Surrogate-model predictions

formula	functional	remark	interface separation energy [J/m2]
V2C(110) (Pbcn) on TaS2(0001) (P63/mmc)	ML-r²SCAN+rVV10	-	3.1
W(100) (Im-3m) on Ag2O(100) (Pn-3m)	ML-r²SCAN+rVV10	this method failed a lab check: work of separation	4.5
Te2SO7(010) (Pmn21) on NaBr(100) (Fm-3m)	ML-r²SCAN+rVV10	-	0.1
Bi2O2Se(101) (I4/mmm) on In2Si2O7(110) (C2/m)	ML-r²SCAN+rVV10	-	0.6